Surrogate-model predictions

crystal; method; work of separation [J/m²]
Cd(101̄1)/bcc W(100) interface; surrogate r²SCAN+rVV10; 3
LiOH(001)/Ag₂BaSnS₄(001) interface; surrogate r²SCAN+rVV10; 0.2